Neural-network predictions for known or invented materials (not calculations).

ML-r2SCAN+rVV10 gives amorphous Zr₀.₅₆Si₀.₂₇Hf₀.₁₇O₂ (remark: a learned potential made the glass) a modulus of elasticity in tension of 116 GPa.
ML-r2SCAN+rVV10 predicts that amorphous Si₀.₆₄C₀.₂H₀.₀₈N₀.₀₈ (mass density 2.263 g cm⁻³) (remark: a learned potential made the glass) has a modulus of elasticity in tension of 127 GPa.